Properties predicted by machine learning for real and hypothetical materials

Calculations on V2Mn3Al (P-3m1) with ML-PBEsol yield an electrical resistivity at 300 K of 34.1 uOhm cm.